Estimates, from a fitted model

Columns: ML-estimated θ_D [K]; ML-estimated bulk modulus B [gigapascals]; ML-estimated enthalpy of formation [eV/atom]; ML-estimated Hill shear modulus [GPa]
Cs4GeO4 is 160 29.7 -1.87 9.6
OsH8Cl6N2 is 226 14.9 -0.63 7.6
Pt4Cu3BaO12 is 347 174 -0.97 64
Hf1.2Ni2Sn1.8 is 311 140 -0.54 64
Ia-3d Al2Sr3Si3Se12 is 243 41.1 -1.29 21.3
PtPd3Ni6In3Lu6 is 248 118 -0.66 48.3
H7I8BrO2 is 123 10.8 -0.37 4.95
Ca3MnZn0.13Pb0.87O6 is 431 127 -2.57 65
SnFe5Nd is 311 98 -0.16 46.9
Au2I is 98.0 32.0 0.05 8.3
Co9Mg2Y is 356 121 -0.12 52
Cu2.6PPt0.4 is 266 136 -0.19 40.8
Pd0.651Ir0.279Te2 is 204 65 -0.29 27.8
Nb1.128Te0.2S1.8 is 293 71 -1.16 42.1
ZnGe is 308 66 0.01 36.1
Ti2PrGe4 is 378 107 -0.70 68
CdMo2 is 349 169 0.16 75
Y2Zr2O7 is 582 167 -3.84 92
Ge0.81Sn0.19 is 312 70 0.02 40.8
Os2AlGe is 358 267 -0.27 118
FeCsAs (P4/nmm, tetragonal) is 176 23.2 -0.40 14.2
Mn2.6334Hf0.0266Rh5P2 is 336 190 -0.63 80
LuNi3.9P2Pt0.1 is 405 183 -0.84 80
Y6CdS2 is 274 66 -1.08 35.7